ML estimates (not first-principles results).

Calculations on intermetallic MgNbRh₂ (No. 225) with ML-r2SCAN meta-GGA yield a bulk modulus K of 182 GPa.